ML estimates for materials that may not exist (not calculations)

With ML-r2SCAN+U shifted to the HSE06 gap, we obtain for triclinic Tl2V3GaFe6O18 (#1) an optical anisotropy Δn in the long-wavelength limit of 0.063.